Surrogate-model predictions

{"compound": "cubic Pd3Sn(111) deposited on tetragonal Ta5Si3(101)", "method": "ML-r2SCAN+rVV10", "work of separation [J/m²]": 3.5}